{"formula": "lithium metatitanate (Li₂TiO₃)", "sg": "C2/c", "case": "(10-1) surface", "xc": "ML-r²SCAN", "E_vac − E_VBM [eV]": 6.21}